Machine-learning estimates, not calculations

Crystal  Functional  Work of separation [J/m²]
Fm3̄m scandium monoselenide (100) grown on Pm3̄m Pd₃Sn(100)  surrogate r2SCAN+rVV10  2.61